A fitted model's guesses for real and hypothetical materials:

zirconium (P63/mmc, No. 194), dilute Ag impurity
functional: ML-r²SCAN
heat of solution from its element: 0.3 eV

Be2Ga4Sn2GeO14 (P1, No. 1)
functional: ML-HSE
predicted band gap: 4.2 eV

Sr6HoIn4WClO16 (Cm), at 300 K
functional: ML-r²SCAN
isotopically pure lattice thermal conductivity: 2.1 W/(m K)

MgAl2SnAs4 (I-42m, No. 121)
functional: ML-HSE
predicted band gap: 1.8 eV

LuNbO4(110) [C2/c] on a HoN(100) [Fm-3m] substrate
functional: ML-r²SCAN+rVV10 with HSE06 band edges
remark: 4f levels left out
valence offset (film less substrate): -3.0 eV

K8Be8Si7SnO28 (P-1, No. 2)
functional: ML-r²SCAN
electronic permittivity: 2.6

graphite/1L-InSe
functional: ML-r²SCAN+rVV10
unrelaxed work of separation: 0.3 J/m²

non-crystalline MgO-GeO2-Al2O3 (38.4 mol% GeO2 and 16.3 mol% Al2O3, balance MgO)
functional: ML-r²SCAN
remark: a learned potential made the glass
formation energy: -2.7 eV/atom

La7ThFe16Si6B42 (C2/m, No. 12)
functional: ML-r²SCAN
bulk modulus: 183 GPa

Y2Mg2Se (P-6m2, No. 187)
functional: ML-r²SCAN
predicted band gap: 0.0 eV

gallium(III) sulfide (P61, No. 169)
functional: ML-r²SCAN
formation energy: -0.8 eV per atom

KPt2In2 (I4/mmm, No. 139), (112)-oriented surface
functional: ML-r²SCAN+rVV10
work function: 3.7 eV

AgScO2(11-20) [R-3m] on an As2Te3(201) [C2/m] substrate
functional: ML-r²SCAN+rVV10 with HSE06 band edges
valence offset (film less substrate): -0.7 eV

RbB4CN3 (P63/mmc, No. 194), (10-11)-oriented surface
functional: ML-r²SCAN
surface energy: 1.4 J/m²

La3Ni4 (R-3, No. 148), (02-21)-oriented surface
functional: ML-GGA-PBEsol
surface energy: 1.0 J/m²

non-crystalline Si0.12B0.4N0.48 (mass density 1.833 g cm⁻³)
functional: ML-r²SCAN+rVV10
remark: a learned potential made the glass
Young's modulus: 104 GPa

MgGa5Ge2N8 (P-42m, No. 111)
functional: ML-r²SCAN
shear modulus: 96 GPa

interface of K0.5Na0.5Nb0.5Sb0.5O3 with PbTi0.5Hf0.5O3, pseudomorphic on YLuO3(001)
functional: an ML model of a dielectric-dependent hybrid + spin-orbit coupling
remark: this method failed a lab check
electron barrier from the first layer into the second: 0.1 eV

La3AuGeSe7 (P63, No. 173), substitutional Ba impurity at the Au site
functional: ML-r²SCAN+rVV10 with HSE06 band edges
remark: further charges may be stable
transition level above valence band (+1/0): 1.9 eV

interface of Si0.6875Ge0.1875Sn0.125 with Si, pseudomorphic on Si0.21875Ge0.78125(001)
functional: ML-HSE06 + spin-orbit coupling
remark: this method failed a lab check
electron barrier from the first layer into the second: -0.4 eV

LiGeF3 (C2/m, No. 12)
functional: ML-r²SCAN+rVV10 and HSE06
static dielectric constant: 8

Rb2CuCrCl6 (Fm-3m, No. 225)
functional: ML-r²SCAN
formation energy: -1.6 eV per atom

R-3m SrSn2As2(0001) on I4/mmm K2HgO2(001)
functional: ML-r²SCAN+rVV10 with HSE06 band edges
remark: this method failed a lab check
electron barrier: 2.0 eV

CaO2SnBi (P21/m, No. 11), (010)-oriented surface
functional: ML-r²SCAN+rVV10
work function: 3.8 eV

Ba7Ge21Pd5Ru7Pb3 (I4mm, No. 107)
functional: ML-GGA-PBEsol
shear modulus: 36 GPa

Nb2O5(100) [C2/c] on a MnTiO3(01-12) [R-3] substrate
functional: ML-r²SCAN+rVV10 with HSE06 band edges
valence offset (film less substrate): -1.6 eV

Ta4NbW5 (P4/mmm, No. 123), (001)-oriented surface
functional: ML-r²SCAN
work function: 3.8 eV

Ca2Zn3Pb4Cl6O6 (P1, No. 1)
functional: ML-r²SCAN+rVV10
mean electron effective mass: 0.9 electron masses

K2Ca2WO6 (C2/m, No. 12)
functional: ML-HSE
electronic permittivity: 3.1

non-crystalline GeO2-MgO-Y2O3 (35.2 mol% MgO and 9.9 mol% Y2O3, balance GeO2)
functional: ML-r²SCAN
remark: a learned potential made the glass
formation energy: -2.6 eV/atom

Ir(111) [Fm-3m] on top of SrGa4O7(100) [C2/c]
functional: ML-r²SCAN+rVV10
remark: this method failed a lab check
work of separation: 2.0 J/m²

amorphous Cu80Ta16La4 oxide
functional: ML-r²SCAN+rVV10
remark: a learned potential made the glass
formation energy: -1.7 eV/atom